Q: What does ML-r2SCAN+U give for TlSiWO6 (P4_2nm, tetragonal) (at 300 K)?
A: The isotope-pure lattice thermal conductivity (LTC) is 4.9 W/m-K.

Task: estimate the ML-r²SCAN result for the (0001) surface of Ba3CaNb3SiGe4 (R-3m).
Answer: surface energy γ 0.32 J/m^2

Task: estimate the ML-r²SCAN result for Cu2InGaO5 (Cm).
Answer: modulus of elasticity in shear 47.6 GPa

Q: What does ML-r²SCAN give for Rb2GeCl6 (P-3m1, trigonal) (remark: without LO-TO splitting)?
A: The highest phonon wavenumber at q = 0 (without LO–TO splitting) is 330 1/cm.

Task: estimate the ML-HSE06 result for GaO(OH) (P1).
Answer: ε_inf 3.20

Q: What does ML-r²SCAN give for a (10-11)-oriented surface of HfCO3 (R3m, rhombohedral)?
A: The VBM depth below vacuum is 6.41 eV.

Q: What does ML-HSE06 give for the Au_Ti defect in Ti5Na4O12 (P-3, trigonal) (remark: further charges may be stable)?
A: The E(0/+) - E_VBM is 1.28 eV.

Q: What does ML-r²SCAN give for a (133)-oriented surface of Au2CuHf6 (Fmmm, orthorhombic)?
A: The WF is 4.08 eV.

Task: estimate the ML-RPBE result for a (10-17)-oriented surface of NiSe (R-3m, rhombohedral).
Answer: energy of adsorption of OOH (GGA-RPBE) 4.29 eV

Q: What does ML-r2SCAN+U give for BaFeAc2O6 (P-1, triclinic) (remark: without LO-TO splitting)?
A: The highest phonon wavenumber at q = 0 (without LO–TO splitting) is 680 1/cm.

Q: What does ML-r²SCAN give for Pd8V2Si (Immm, orthorhombic)?
A: The incompressibility is 176 GPa.

Q: What does ML-r²SCAN give for Ac2H4Se (P4_2/m, tetragonal)?
A: The static ε_r is 13.7.

Task: estimate the ML model of a dielectric-dependent hybrid+SOC result for the barium zirconate/SrZr0.75Sn0.25O3 interface on KNbO3(001) (remark: this method failed a lab check).
Answer: band offset VBM(BaZrO3) − VBM(SrZr0.75Sn0.25O3) 0.22 eV

Task: estimate the ML-r²SCAN result for Pt9Cu9Ac2Li4 (R-3m, rhombohedral).
Answer: estimated bandgap 0.00 eV

Task: estimate the ML-r²SCAN result for CsRbK4P2 (R-3m).
Answer: electron effective mass 0.210 m0

Q: What does ML-r2SCAN with HSE06 band edges give for S on Sb's site in Mg2ZnSb2 (P3m1) (remark: further charges may be stable)?
A: The E(-/0) - E_VBM is 0.51 eV.

Q: What does ML-r2SCAN+rVV10 give for CdZn2Ca2Sb4 (P-1, triclinic)?
A: The electron effective mass is 0.28 m0.

Q: What does ML-r2SCAN+U give for MnFeSeO6 (P312, trigonal) (at 300 K)?
A: The isotope-pure lattice thermal conductivity (LTC) is 15.6 W/m-K.

Task: estimate the ML-r2SCAN+rVV10 result for Ti5Sr4Rb2O14Cl2 (Fmm2, orthorhombic).
Answer: incompressibility 72 GPa

Q: What does ML-r2SCAN+rVV10 give for BL MoOCl2 (remark: this method failed a lab check)?
A: The interlayer separation energy is 0.228 J/m^2.

Task: estimate the ML-r²SCAN result for InBSe2S3 (Cm, monoclinic).
Answer: electronic dielectric permittivity ε_el (r2SCAN meta-GGA) 5.94

Task: estimate the ML-r²SCAN result for a (100)-oriented surface of Mo2La2O9 (P-1, triclinic).
Answer: VBM depth below vacuum 7.13 eV

Task: estimate the ML-r2SCAN+rVV10 with HSE06 band edges result for a CrB-type tantalum monoboride (111) contact on rhombohedral yttrium oxyfluoride (0001) (remark: this method failed a lab check).
Answer: E_c − E_F at the interface 2.53 eV

Q: What does ML-r2SCAN+U and HSE06 give for V10Ti3O16 (P1, triclinic)?
A: The static ε_r is 14.1.

Task: estimate the ML-r²SCAN result for VAgNO5 (P2_1/m, monoclinic).
Answer: static ε_r 11.3

Task: estimate the ML-r2SCAN+rVV10 result for amorphous Te76Ti24 oxide (remark: a learned potential made the glass).
Answer: Young's modulus E 52.8 GPa

Task: estimate the ML-r²SCAN result for CeNb2As2 (I4/mmm).
Answer: estimated bandgap 0.00 eV

Q: What does ML-r2SCAN+rVV10 give for glassy Ge–As–Sb–Te (32 at.% Ge, 12 at.% As, 12 at.% Sb and 44 at.% Te) (remark: a learned potential made the glass)?
A: The density (d) is 5.51 g/cm^3.

Task: estimate the ML-HSE06 result for ordered ZnSe0.25S0.75 (Pmn2_1, orthorhombic).
Answer: ε_inf 5.38

Task: estimate the ML-r2SCAN+rVV10 with HSE06 band edges result for interstitial Sr in Sr5Al2As6 (Pbam) (in the growth that favours it most) (remark: further charges may be stable).
Answer: ΔH_f (E_F = E_VBM + E_g/2) 3.29 eV

Q: What does ML-r2SCAN+U give for CaV3O13P3 (P2_1, monoclinic)?
A: The electron effective mass is 9.2 m0.

Q: What does ML-r²SCAN give for CaNb2O4 (Pbcn)?
A: The ε_inf is 7.87.